Machine-learning estimates:

According to ML-DFT (r2SCAN), amorphous Se61Ta34Ti5 oxide (remark: a learned potential made the glass) has a predicted gap with tail states of 3.07 eV.